Machine-learning estimates, not calculations

surrogate r²SCAN+rVV10 predicts that the hexagonal NbN(10-10)/cubic FeCo(110) interface has an interface separation energy of 3.21 J/m^2. surrogate r²SCAN+rVV10 gives the cubic ScPdSb(110)/tetragonal InGaSb<sub>2</sub>(100) [zincblende (110)] interface an interface separation energy of 1.87 J/m^2. surrogate r²SCAN+rVV10 predicts that the cubic Y<sub>2</sub>Ti<sub>2</sub>O<sub>7</sub>(100)/cubic SnTe(100) interface has an interface separation energy of 0.5 J/m^2. surrogate r²SCAN+rVV10 predicts that Fm-3m YH2(111) on R-3m Bi4Se3(0001) has an interface separation energy of 1.43 J/m^2. surrogate r²SCAN+rVV10 predicts that Pm-3m HoRh(110) on P42/mnm V8N(100) has an interface separation energy of 3.84 J/m^2. surrogate r²SCAN+rVV10 gives P-6m2 MoP(10-11) on Fm-3m LaP(100) (remark: this method failed a lab check: work of separation) an interface separation energy of 2.54 J/m^2. surrogate r²SCAN+rVV10 predicts that the CsCl-type TiRe(110)/cubic BaMoO<sub>3</sub>(100) interface has an interface separation energy of 3.36 J/m^2. surrogate r²SCAN+rVV10 predicts that the tetragonal FeNi(001)/orthorhombic SrHfO<sub>3</sub>(010) interface (remark: this method failed a lab check: work of separation) has an interface separation energy of 2.19 J/m^2. surrogate r²SCAN+rVV10 predicts that P21/m TaS3(10-1) on Cmcm TaB(001) has an interface separation energy of 1.7 J/m^2. surrogate r²SCAN+rVV10 gives the rhombohedral PdCoO<sub>2</sub>(01-12)/monoclinic AlNbO<sub>4</sub>(001) interface (remark: this method failed a lab check: work of separation) an interface separation energy of 1.2 J/m^2. surrogate r²SCAN+rVV10 gives the tetragonal Mo<sub>5</sub>Ge<sub>3</sub>(110)/trigonal TiTe<sub>2</sub>(0001) interface an interface separation energy of 1.22 J/m^2. surrogate r²SCAN+rVV10 gives I4/mmm Pt2Si(101) on I4/mcm Co2B(101) an interface separation energy of 3.41 J/m^2. surrogate r²SCAN+rVV10 predicts that the cubic NdSe(100)/cubic perovskite RbGeI<sub>3</sub>(100) interface (remark: this method failed a lab check: work of separation) has an interface separation energy of 0.68 J/m^2. surrogate r²SCAN+rVV10 predicts that the tetragonal NbAs(001)/cubic ZnS(100) interface (remark: this method failed a lab check: work of separation) has an interface separation energy of 2.41 J/m^2. surrogate r²SCAN+rVV10 gives Imma BaPbO3(110) on P42/nmc HfO2(101) an interface separation energy of 1.46 J/m^2. surrogate r²SCAN+rVV10 gives the CrSi2-type NbGe<sub>2</sub>(0001)/orthorhombic Sn<sub>2</sub>S<sub>3</sub>(001) interface (remark: this method failed a lab check: work of separation) an interface separation energy of 1.2 J/m^2. surrogate r²SCAN+rVV10 predicts that P-62m SrAs(10-10) on R-3m RbDyO2(0001) has an interface separation energy of 0.31 J/m^2. surrogate r²SCAN+rVV10 predicts that Fm-3m InTe(111) on Pnma GdAlO3(110) (remark: this method failed a lab check: work of separation) has an interface separation energy of 0.45 J/m^2. surrogate r²SCAN+rVV10 predicts that the cubic NaBr(100)/monoclinic Gd<sub>3</sub>BiO<sub>3</sub>(100) interface has an interface separation energy of 0.36 J/m^2. surrogate r²SCAN+rVV10 gives the CsCl-type ErMg(100)/cubic Laves phase NdMg<sub>2</sub>(111) interface an interface separation energy of 1.97 J/m^2. surrogate r²SCAN+rVV10 predicts that the D0a Cu<sub>3</sub>Al(100)/monoclinic TiS<sub>3</sub>(001) interface (remark: this method failed a lab check: work of separation) has an interface separation energy of 0.83 J/m^2. surrogate r²SCAN+rVV10 predicts that W(110) on OsO2(110) (rutile structure) (remark: this method has passed no lab check, and failed one on pairs that react) has a work of interfacial separation per unit area of 3.98 J/m^2. surrogate r²SCAN+rVV10 predicts that Fm-3m Cs2TeCl6(111) on Fm-3m CdF2(111) has an interface separation energy of 0.34 J/m^2. surrogate r²SCAN+rVV10 gives I-4 Zr3Te(110) on Fm-3m Co2FeSi(110) an interface separation energy of 4.14 J/m^2.